Machine-learning estimates:

[ML-HSE06+D3] CaLaCuS3 (#36): enthalpy of formation = -1.91 eV atom⁻¹
[ML-r2SCAN+rVV10 and HSE06] Nb2AuF12 (#2): low-frequency dielectric constant = 5.84
[ML-r2SCAN with HSE06 band edges] HfW2 on a BeTe(001) substrate (remark: this method failed a lab check): n-type Schottky barrier height = 1.80 eV
[ML-r2SCAN with HSE06 band edges] TiTe on 3C-SiC(001) (remark: this method failed a lab check): n-type Schottky barrier height = 0.14 eV
[ML-DFT (r2SCAN)] interface between Cr3In and a-HfSiO4 (remark: a learned potential made the glass; this method failed a lab check): Φm,eff = 4.28 eV
[ML-HSE06+SOC] interface of ZnCdSe (Zn content 56.25%) with GaAs on a (001) ZnS0.125Se0.875 substrate (remark: this method failed a lab check): conduction-band offset (GaAs minus Zn0.5625Cd0.4375Se) = 0.31 eV
[ML-DFT (r2SCAN)] TaTe2 on an InP(110) substrate: interfacial energy = 0.69 J/m^2
[ML-r2SCAN+rVV10] TaAl3O7(122) (#2): surface energy per unit area = 1.36 J/m^2
[ML-DFT (PBEsol)] Ru2NbZr(111) (#123): surface energy per unit area = 2.25 J/m^2
[ML-r2SCAN+rVV10] a-La2O3-Al2O3-Nb2O5 (molar ratio 40:31:29) (remark: a learned potential made the glass): formation energy relative to the pure elements = -3.37 eV atom⁻¹
[ML-DFT (r2SCAN)] a-Al2O3-La2O3-SiO2-TiO2 (molar ratio 36.1:27.9:24.6:11.5) (remark: a learned potential made the glass): predicted bandgap energy with band tails included = 3.71 eV
[ML-DFT (r2SCAN)] RuV2B6 (#166): bulk modulus K = 300 GPa